Estimates, from a fitted model

For each compound: ML-estimated band gap [eV]; ML-estimated total thermal conductivity [W/m·K]; ML-estimated melting point [K]
NiLi2Ge3S8, 2.2, 1.82, 1015
Tl2PdO10, 2.0, 2.49, 677
NaIn2.7Ga0.3Se5, 2.2, 1.12, 1044
Be0.25Zn0.75O, 4.1, 14.6, 1988
CsV0.92P0.08O3 (No. 57), 2.9, 1.36, 985
Yb2Se2CN2, 2.4, 3.58, 1490
Cd0.83Zn0.17S, 2.6, 5.5, 1592
SnAl2Ba6Se11, 2.2, 0.61, 1503
ZnMnNd2O6, 2.1, 2.31, 1863
AlV4Se8, 0.18, 2.02, 1442
Hg3AsS4H, 2.2, 0.391, 672
AgV3S6, 0.40, 1.43, 1344
BeSrH4S4, 4.1, 1.79, 795
Rb3CsSc2Te5, 1.8, 0.68, 1172
Cd6GeTeSe7, 1.5, 1.02, 1199
In2MgTe4, 1.6, 1.36, 1057
Sc0.26In0.74N, 1.9, 16.1, 1857
Hg4Cs10Si4Se17, 2.3, 0.371, 932
Ga0.08Al1.92Ag2Bi2S3Cl8, 2.2, 0.418, 674
ordered Ga0.5Al0.5BO3, 6.8, 11.5, 1508
Ta2K3GeSe11, 1.6, 0.71, 968
Cu2V1.92Fe0.08O7, 2.1, 2.23, 1217
NaEr0.99Tb0.01O2 (C2/c), 6.0, 4.48, 2189
NaPrO2, 4.6, 3.08, 2021